Crystal, Method, Remark, Effective metal work function [eV]
interface between crystalline ZrC and a-Al₂O₃, ML-r²SCAN, a learned potential made the glass; this method failed a lab check, 4.3
"interface between crystalline NbRuN₂ and a-ZrO₂, interfacial oxygen 2 nm⁻²", ML-r²SCAN, a learned potential made the glass; this method failed a lab check, 4.4